Compound, Functional, Remark, Result
InAs0.4375P0.5625–Zn0.4375Cd0.5625Se heterointerface on InP(001), ML-HSE06 + SOC, this method failed a lab check, ΔEv (InAs0.4375P0.5625 relative to Zn0.4375Cd0.5625Se) 0.64 eV
In0.25Ga0.75Sb/In0.5Al0.5P on InP(001), ML-HSE06 + SOC, this method failed a lab check, ΔEv (In0.25Ga0.75Sb relative to In0.5Al0.5P) 1.49 eV
In0.5Al0.5As–MgS0.25Se0.6875Te0.0625 heterointerface on CdS(001), ML-HSE06 + SOC, this method failed a lab check, ΔEv (In0.5Al0.5As relative to MgS0.25Se0.6875Te0.0625) 1.35 eV
In0.5Ga0.5As0.5Sb0.5/In0.25Al0.75As0.3125Sb0.6875 on InP(001), ML-HSE06 + SOC, this method failed a lab check, ΔEv (In0.5Ga0.5As0.5Sb0.5 relative to In0.25Al0.75As0.3125Sb0.6875) 0.17 eV
InSb–In0.3125Al0.375Ga0.3125Sb heterointerface on In0.375Al0.625Sb(001), ML-HSE06 + SOC, this method failed a lab check, ΔEv (InSb relative to In0.3125Al0.375Ga0.3125Sb) 0.29 eV
Al0.875Ga0.125N–Mg0.125Zn0.875O heterointerface on GaN(0001), ML-HSE06 + SOC, this method failed a lab check, ΔEv (Al0.875Ga0.125N relative to Mg0.125Zn0.875O) -0.46 eV
Si0.09375Ge0.90625–Si0.40625Ge0.5Sn0.09375 heterointerface on Si0.5Ge0.5(001), ML-HSE06 + SOC, this method failed a lab check, ΔEv (Si0.09375Ge0.90625 relative to Si0.40625Ge0.5Sn0.09375) 0.10 eV
InAs–Al0.0625Ga0.9375Sb heterointerface on GaAs0.3125Sb0.6875(001), ML-HSE06 + SOC, this method failed a lab check, ΔEv (InAs relative to Al0.0625Ga0.9375Sb) -0.63 eV